Within ML-r²SCAN, a-SiO2/(Yb,Mo)Ox/a-HfO2 (Yb:Mo = 75:25 in the interlayer) (remark: a learned potential made the glass; this method failed a lab check; the HfO2 is largely crystalline) is found to have a shift in threshold voltage of -0.15 V.

a-SiO2/(Ag,Ti)Ox/a-HfO2 (Ag:Ti = 50:50 in the interlayer) was studied in ML-r²SCAN (remark: a learned potential made the glass; this method failed a lab check; the HfO2 is largely crystalline), where its shift in threshold voltage equals -0.64 V.

Within ML-r²SCAN, a-SiO2/(La,Tl)Ox/a-HfO2 (La:Tl = 50:50 in the interlayer) (remark: a learned potential made the glass; this method failed a lab check; the HfO2 is largely crystalline) is found to have a shift in threshold voltage of -0.92 V.

Within ML-r²SCAN, the a-SiO2/thorium oxide/a-HfO2 heterostructure with an interlayer cation sheet density of 3.6×10¹⁴ cm⁻² (remark: a learned potential made the glass; this method failed a lab check; the HfO2 is largely crystalline) is found to have a shift in threshold voltage of -0.41 V.

a-SiO2/(Li,Sn)Ox/a-HfO2 (Li:Sn = 75:25 in the interlayer) was studied in ML-r²SCAN (remark: a learned potential made the glass; this method failed a lab check; the HfO2 is largely crystalline), where its shift in threshold voltage equals -0.71 V.

a-SiO2/(Y,Pr)Ox/a-HfO2 (Y:Pr = 75:25 in the interlayer) was studied in ML-r²SCAN (remark: a learned potential made the glass; this method failed a lab check; the HfO2 is largely crystalline), where its shift in threshold voltage equals -0.46 V.

Within ML-r²SCAN, a-SiO2/(Tb,Ca)Ox/a-HfO2 (Tb:Ca = 50:50 in the interlayer) (remark: a learned potential made the glass; this method failed a lab check; the HfO2 is largely crystalline) is found to have a shift in threshold voltage of -0.68 V.

a-SiO2/(Ce,Tl)Ox/a-HfO2 (Ce:Tl = 75:25 in the interlayer) was studied in ML-r²SCAN (remark: a learned potential made the glass; this method failed a lab check; the HfO2 is largely crystalline), where its shift in threshold voltage equals -0.57 V.

Within ML-r²SCAN, a-SiO2/(Gd,Mo)Ox/a-HfO2 (Gd:Mo = 75:25 in the interlayer) (remark: a learned potential made the glass; this method failed a lab check; the HfO2 is largely crystalline) is found to have a shift in threshold voltage of -0.34 V.

Within ML-r²SCAN, a-SiO2/(Dy,Nd)Ox/a-HfO2 (Dy:Nd = 75:25 in the interlayer) (remark: a learned potential made the glass; this method failed a lab check; the HfO2 is largely crystalline) is found to have a shift in threshold voltage of -0.44 V.

a-SiO2/(Th,Ti)Ox/a-HfO2 (Th:Ti = 50:50 in the interlayer) was studied in ML-r²SCAN (remark: a learned potential made the glass; this method failed a lab check; the HfO2 is largely crystalline), where its shift in threshold voltage equals -0.22 V.

Within ML-r²SCAN, a-SiO2/(Nb,Zr)Ox/a-HfO2 (Nb:Zr = 50:50 in the interlayer) (remark: a learned potential made the glass; this method failed a lab check; the HfO2 is largely crystalline) is found to have a shift in threshold voltage of -0.11 V.